According to ML-hybrid DFT (HSE06), the (210) surface of Gd2TiO5 [Pnma] (from the bulk band edges) has an ionisation energy of 7.20 eV.